Estimated by a model fitted to DFT

- W₂C(010) on a TiRu(100) substrate: ML-predicted r2SCAN+rVV10 ideal work of separation 5 J/m²
- Sb(0001) on a SnS₂(0001) substrate: ML-predicted r2SCAN+rVV10 (remark: this method failed a lab check: work of separation) ideal work of separation 0.3 J/m²
- Co₂FeAl(111) on a PtAl(110) substrate: ML-predicted r2SCAN+rVV10 ideal work of separation 3.7 J/m²
- Fm-3m Al(111) on Fm-3m Ca(100): ML-predicted r2SCAN+rVV10 ideal work of separation 1.5 J/m²
- Fm-3m Pt(110) on Amm2 BaTiO3(100): ML-predicted r2SCAN+rVV10 (remark: this method failed a lab check: work of separation) ideal work of separation 1.8 J/m²
- BaAg₂(011) on a CoSi(100) substrate: ML-predicted r2SCAN+rVV10 ideal work of separation 1.8 J/m²
- ZrAl₃(101) on a cubic C(100) substrate: ML-predicted r2SCAN+rVV10 (remark: this method failed a lab check: work of separation) ideal work of separation 4.2 J/m²
- CoPt(100) on a Ba₃SnO(100) substrate: ML-predicted r2SCAN+rVV10 ideal work of separation 2.4 J/m²
- Bi₂Ru₂O₇(111) on a FeP₂(010) substrate: ML-predicted r2SCAN+rVV10 (remark: this method failed a lab check: work of separation) ideal work of separation 2 J/m²
- Ni₃N(0001) on a GaAs(111)B substrate: ML-predicted r2SCAN+rVV10 (remark: this method failed a lab check: work of separation) ideal work of separation 2.9 J/m²
- film of Pd(111) on PbO(001): ML-predicted r2SCAN+rVV10 (remark: this method failed a lab check: a work of adhesion's change between two substrates) ideal work of separation 1.3 J/m²
- P6/mmm ScB2(0001) on Pbcn MgTe2O5(010): ML-predicted r2SCAN+rVV10 (remark: this method failed a lab check: work of separation) ideal work of separation 5 J/m²
- Im-3m Na(100) on I4/mcm Hf2Si(001): ML-predicted r2SCAN+rVV10 ideal work of separation 1.2 J/m²
- YSi(111) on a Ta₂B(101) substrate: ML-predicted r2SCAN+rVV10 ideal work of separation 3.4 J/m²
- R-3m LaCuO2(01-12) on Pnma BaH2(100): ML-predicted r2SCAN+rVV10 ideal work of separation 0.9 J/m²
- ScB₁₂(111) on a Si(100) substrate: ML-predicted r2SCAN+rVV10 (remark: this method failed a lab check: work of separation) ideal work of separation 3.4 J/m²